Estimated by a model fitted to DFT

film of tantalum monoboride (010) on zinc antimonate (100) by surrogate r2SCAN+rVV10 (remark: this method failed a lab check: work of separation) -> work of separation 4.39 J m-2
film of yttrium sesquicarbide (100) on Hf₃Te₂(001) by surrogate r2SCAN+rVV10 -> work of separation 1.03 J m-2
film of InGaAs₂(112) [zincblende (110)] on cesium lead fluoride (110) by surrogate r2SCAN+rVV10 -> work of separation 0.57 J m-2
film of TaIr₃(111) on tantalum nitride (112̄0) [P6̄2m] by surrogate r2SCAN+rVV10 -> work of separation 3.04 J m-2
film of FeAl₆(001) on Nb₃Pt(111) by surrogate r2SCAN+rVV10 -> work of separation 4.29 J m-2
film of TiRu(100) on gallium(III) selenide (010) by surrogate r2SCAN+rVV10 (remark: this method failed a lab check: work of separation) -> work of separation 2.45 J m-2
film of AuSn(101̄0) on tantalum nitride (112̄0) [P6̄2m] by surrogate r2SCAN+rVV10 -> work of separation 1.12 J m-2
film of zirconium dihydride (112) on potassium telluride (111) by surrogate r2SCAN+rVV10 (remark: this method failed a lab check: work of separation) -> work of separation 0.82 J m-2
film of platinum(100) on zinc fluoride (101) by surrogate r2SCAN+rVV10 (remark: this method failed a lab check: work of separation) -> work of separation 0.75 J m-2
film of tantalum carbide (100) on silicon ditelluride (0001) by surrogate r2SCAN+rVV10 -> work of separation 1.12 J m-2
film of Ca₃SnO(100) on strontium hydride bromide (001) by surrogate r2SCAN+rVV10 -> work of separation 0.36 J m-2
film of zirconium germanate (112) on thorium silicate (100) by surrogate r2SCAN+rVV10 -> work of separation 2 J m-2
film of hafnium diboride (112̄0) on LiPd(0001) by surrogate r2SCAN+rVV10 -> work of separation 3.82 J m-2
Pm-3m MgAu(100) on Pm-3m SrMg(100) by surrogate r2SCAN+rVV10 -> work of separation 2.46 J m-2
film of tantalum dioxide (100) on zirconium nitride (100) by surrogate r2SCAN+rVV10 -> work of separation 1.37 J m-2
film of PrMg(111) on zirconium carbide (100) by surrogate r2SCAN+rVV10 -> work of separation 1.97 J m-2
film of LaAsTe(100) on potassium cuprate(III) (010) by surrogate r2SCAN+rVV10 -> work of separation 1.34 J m-2
film of tetragonal yttrium disilicide (101) on distrontium silicide (001) by surrogate r2SCAN+rVV10 (remark: this method failed a lab check: work of separation) -> work of separation 1.23 J m-2
film of titanium trialuminide (101) on CaAgAs(0001) by surrogate r2SCAN+rVV10 (remark: this method failed a lab check: work of separation) -> work of separation 1.39 J m-2
Sr(001) on Ti-ended Ti3SiC2(0001) (312 MAX structure) by surrogate r2SCAN+rVV10 (remark: this method has passed no lab check, and failed one on pairs that react) -> work of separation 1.58 J m-2
film of tantalum arsenide (101) on zinc(0001) by surrogate r2SCAN+rVV10 -> work of separation 1.71 J m-2
film of tantalum arsenide (001) on HfIr₃(100) by surrogate r2SCAN+rVV10 -> work of separation 5.42 J m-2
film of iron palladium (001) on TiTc(100) by surrogate r2SCAN+rVV10 -> work of separation 5.97 J m-2
P4/mmm FeNi(001) on Pm-3m CoGa(110) by surrogate r2SCAN+rVV10 -> work of separation 4.06 J m-2
film of Zr₅Te₆(101̄0) on Mo₃Ge(111) by surrogate r2SCAN+rVV10 -> work of separation 2.71 J m-2
film of lead(II) oxide (100) on Sb₂TeSe₂(0001) by surrogate r2SCAN+rVV10 -> work of separation 0.31 J m-2
Pnma MoGe2(001) on P21212 Pd7Se4(110) by surrogate r2SCAN+rVV10 -> work of separation 2.8 J m-2
film of lead telluride (110) on DyNiSb(110) by surrogate r2SCAN+rVV10 -> work of separation 1.54 J m-2
film of scandium diboride (112̄0) on tantalum phosphide (103) by surrogate r2SCAN+rVV10 -> work of separation 2.81 J m-2
film of titanium disilicide (010) [Cmcm] on rubidium hexachloroplatinate (111) by surrogate r2SCAN+rVV10 (remark: this method failed a lab check: work of separation) -> work of separation 1.4 J m-2
film of Nb₄O₅(101) on Ag₂BaS₂(101̄1) by surrogate r2SCAN+rVV10 (remark: this method failed a lab check: work of separation) -> work of separation 1.7 J m-2
tantalum(110) deposited on niobium nitride (001) (rock salt type) by surrogate r2SCAN+rVV10 (remark: this method has passed no lab check, and failed one on pairs that react) -> work of separation 3.29 J m-2